Machine-learning estimates, not calculations

{"compound": "4H-SiC", "space_group": "P63mc", "system": "vacancy-assisted diffusion of substitutional Cr on C sites, q = 0", "method": "ML-HSE06", "migration barrier [eV]": 5.24}